- film of Hf0.8Zr0.2O1.45N0.36 on 1L-MoTe2: ML-r²SCAN with hybrid band edges (remark: a learned potential made the glass; this method failed a lab check) conduction band offset (barrier for electrons) 1.4 eV
- Ag1 Cd2 Ga1 O4 [Fmmm, no. 69]: ML-HSE06 predicted VBM–CBM gap 0.7 eV